Calculated results with some random noise added

compound, space group, case, method, remark, result
HfO2, Pca21, nearest-neighbour configuration of substitutional Mg on the Hf site and Ti on the Hf sublattice, approximate HSE06, the host may rearrange around Mg_Hf–Ti_Hf(0), 0/-2 level relative to the VBM 1.82 eV
α-Al2O3, -, F_O-Ti_Al pair, approximate HSE06, -, (0/-2) level measured from the valence band maximum 7.77 eV
HfZrO4, Pc, "La substituting for Zr and Ta substituting for Hf on neighbouring sites, an ordered alloy", approximate HSE06, -, association energy for La_Zr(-1) + Ta_Hf(0) → La_Zr–Ta_Hf(-1) 0.53 eV
zinc-blende SiGe, F-43m, "nearest-neighbor pair of antimony at a silicon site and phosphorus at a silicon site, an ordered alloy", approximate HSE06, at or just beyond a band edge in HSE06, transition level for +1/0 relative to the VBM 1.55 eV